ML-HSE06 with spin–orbit coupling predicts that the In0.1875Al0.25Ga0.5625As/Al0.4375In0.5625Sb heterojunction grown on GaAs(001) (remark: this method failed a lab check) has an electron barrier from the first layer into the second of -0.09 eV. ML-HSE06 with spin–orbit coupling gives the Hg0.25Mg0.75S0.75Se0.25/AlAs0.9375P0.0625 heterojunction grown on GaP(110) (remark: this method failed a lab check) an electron barrier from the first layer into the second of 0.22 eV. ML-HSE06 with spin–orbit coupling predicts that In0.375Ga0.625As0.125Sb0.875/Hg0.5Zn0.5Se on InP(001) (remark: this method failed a lab check) has an electron barrier from the first layer into the second of -0.79 eV. ML-HSE06 with spin–orbit coupling gives Ge/Zn0.3125Cd0.6875S0.9375Se0.0625 on GaAs(001) (remark: this method failed a lab check) an electron barrier from the first layer into the second of -0.34 eV. ML-HSE06 with spin–orbit coupling gives the Al0.5Ga0.5As0.6875Sb0.3125/AlAs0.6875Sb0.3125 heterojunction grown on GaAs(110) (remark: this method failed a lab check) an electron barrier from the first layer into the second of -0.27 eV. ML-HSE06 with spin–orbit coupling predicts that the In0.0625Ga0.9375Sb/GaSb heterojunction grown on GaSb(001) (remark: this method failed a lab check) has an electron barrier from the first layer into the second of 0.07 eV. ML-HSE06 with spin–orbit coupling gives the In0.125Ga0.875As0.6875P0.3125/Al0.1875Ga0.8125P heterojunction grown on Al0.25Ga0.75P(001) (remark: this method failed a lab check) an electron barrier from the first layer into the second of 0.00 eV. ML-HSE06 with spin–orbit coupling gives Si0.78125Ge0.21875/ZnS0.375Se0.625 on Ge(110) (remark: this method failed a lab check) an electron barrier from the first layer into the second of 0.20 eV. ML-HSE06 with spin–orbit coupling predicts that In0.625Ga0.375As/MgS0.9375Se0.0625 on Zn0.125Cd0.875Se(001) (remark: this method failed a lab check) has an electron barrier from the first layer into the second of 1.33 eV. ML-HSE06 with spin–orbit coupling gives In0.3125Ga0.6875P/Al0.8125Ga0.1875As0.3125P0.6875 on GaAs(001) (remark: this method failed a lab check) an electron barrier from the first layer into the second of -0.35 eV. ML-HSE06 with spin–orbit coupling gives Zn0.5Cd0.5S/AlAs on Al0.625Ga0.375P(001) (remark: this method failed a lab check) an electron barrier from the first layer into the second of 0.24 eV. ML-HSE06 with spin–orbit coupling predicts that AlAs0.9375P0.0625/Al0.8125Ga0.1875As0.3125P0.6875 on AlSb(001) (remark: this method failed a lab check) has an electron barrier from the first layer into the second of -0.17 eV.